Machine-learning estimates, not calculations

Crystal  Functional  Remark  Work of separation [J/m^2]
interface between AgMg(110) and NiSi(210)  surrogate r2SCAN+rVV10  this method has passed no lab check, and failed one on pairs that react  2.43
film of TiIr3(100) on LaTaO4(001)  surrogate r2SCAN+rVV10  this method failed a lab check: work of separation  1.76
film of KLaTe2(10-11) on Ca4As2O(101)  surrogate r2SCAN+rVV10  -  1.08
film of W2B(001) on RbBr(100)  surrogate r2SCAN+rVV10  this method failed a lab check: work of separation  0.47
film of TaN(11-20) [P-6m2] on NbRh3(100)  surrogate r2SCAN+rVV10  -  4.31
P-6m2 NbN(10-10) on R32 Ni3Se2(10-11)  surrogate r2SCAN+rVV10  -  1.29
film of TbN(100) on LaOF(100)  surrogate r2SCAN+rVV10  -  0.98
film of Li3P(10-10) on Rb2HgO2(101)  surrogate r2SCAN+rVV10  -  0.73
film of YbHg(110) on cubic ZnS(110)  surrogate r2SCAN+rVV10  this method failed a lab check: work of separation  1.53
film of V3Sn(110) on cubic C(110)  surrogate r2SCAN+rVV10  this method failed a lab check: work of separation  6.02
film of TbHg(111) on Rh(111)  surrogate r2SCAN+rVV10  -  3.77
film of Sm(0001) on IrGe4(0001)  surrogate r2SCAN+rVV10  -  3.34